Surrogate-model predictions for real and hypothetical materials

We ran ML-r²SCAN on a dilute Al impurity in 3C-silver and found that its solution energy E_sol (elemental solute reference) is -0.16 eV.